Calculated results with some random noise added

Crystal  Symmetry  Case  Theory  Remark  Result
BN  F-43m  chromium migration by the interstitial mechanism, zinc-blende, charge 0  approximate HSE06  At the highest saddle the closed shell isn't the lowest electronic state  migration barrier (in all three dimensions) 4.61 eV
bulk 2H-WS2  -  C_i [0]  approximate HSE06  -  energy barrier for diffusion (excluding formation) (within the (0 0 1) plane) 2.53 eV